CdC4O4·2H2O (012) in #14, from the bulk band edges | ML-HSE06 hybrid DFT | ionization potential 7.37 eV
B2FeO6Sn2 (100) in #12, from the bulk band edges | ML-r2SCAN+U | ionization potential 4.53 eV
Na2LiCrBr6 in R3, (20-25) surface, from the bulk band edges | ML-r2SCAN+rVV10 | ionization potential 6.97 eV
BeGeK2S4 (100) in #5, from the bulk band edges | ML-r2SCAN+rVV10 | ionization potential 5.95 eV
AsBa (10-10) in #189, from the bulk band edges | ML-HSE06 hybrid DFT | ionization potential 3.00 eV
BaO3Ti (10-1) in #15, from the bulk band edges | ML-r2SCAN meta-GGA | ionization potential 6.76 eV
CdMgO2 (10-17) in #166, from the bulk band edges | ML-HSE06 hybrid DFT | ionization potential 6.00 eV
Al4AsGa12P15 (01-18) in #160, from the bulk band edges | ML-r2SCAN+rVV10 | ionization potential 5.57 eV
As10HgSi5Zn4 (100) in #5, from the bulk band edges | ML-r2SCAN meta-GGA | ionization potential 5.24 eV
B2BaO8Si2 (001) in #62, from the bulk band edges | ML-r2SCAN meta-GGA | ionization potential 7.47 eV
Cu3La4O6P3Y2 (130) in #63, from the bulk band edges | ML-HSE06 hybrid DFT | ionization potential 3.34 eV
MgN8P4Sr (110) in #122, from the bulk band edges | ML-HSE06 hybrid DFT | ionization potential 6.67 eV
Br3CsHg (001) in #62, from the bulk band edges | ML-HSE06 hybrid DFT | ionization potential 6.98 eV
monoclinic F6FeNa3 (10-1), from the bulk band edges | ML-r2SCAN+U | ionization potential 7.99 eV
BaO5Zn4 (10-2) in #4, from the bulk band edges | ML-r2SCAN meta-GGA | ionization potential 4.91 eV
Br8CaSn3 (10-14) in #166, from the bulk band edges | ML-HSE06 hybrid DFT | ionization potential 6.39 eV
MgO2S2SiTl2 (001) in #5, from the bulk band edges | ML-r2SCAN meta-GGA | ionization potential 4.93 eV
FeFrO7P2 (11-23) in #186, from the bulk band edges | ML-r2SCAN+U | ionization potential 7.49 eV
Br3La (0001) in #148, from the bulk band edges | ML-HSE06 hybrid DFT | ionization potential 8.18 eV
Mg3N2 (11-20) in #167, from the bulk band edges | ML-HSE06 hybrid DFT | ionization potential 4.68 eV
HfO4Te (110) in #109, from the bulk band edges | ML-r2SCAN meta-GGA | ionization potential 6.52 eV
Ra2CdPoO6 in Fm-3m, (111) surface, from the bulk band edges | ML-r2SCAN meta-GGA | ionization potential 4.60 eV
Al2O7Ti2 (010) in #14, from the bulk band edges | ML-r2SCAN meta-GGA | ionization potential 8.19 eV
Ba3H2I2O3 (001) in #12, from the bulk band edges | ML-r2SCAN meta-GGA | ionization potential 5.93 eV